# Neural-network predictions for real and hypothetical materials (not calculations)

formula; symmetry; case; method; ionization energy [eV]
BaSrTi2Ge2O10; P-1; (110) surface, from the bulk band edges; ML-hybrid DFT (HSE06); 7.8
KLaSi4Se10; P21/c; (001) surface, from the bulk band edges; ML-hybrid DFT (HSE06); 5.9
Bi2Ca7SiO6 (110); Cmcm, no. 63; from the bulk band edges; ML-hybrid DFT (HSE06); 3.4
BaCaZnF6; Imma; (103) surface, from the bulk band edges; ML-DFT (r2SCAN); 7.2
VCa2N3 (100); Cmc21, no. 36; from the bulk band edges; ML-DFT (r2SCAN); 2.8
Ba2MoSe6; P21/m; (100) surface, from the bulk band edges; ML-hybrid DFT (HSE06); 5.0
Ca2Si (011); Pnma, no. 62; from the bulk band edges; ML-DFT (r2SCAN); 2.8
SnKIO6 (0001); P312, no. 149; from the bulk band edges; ML-DFT (r2SCAN); 5.8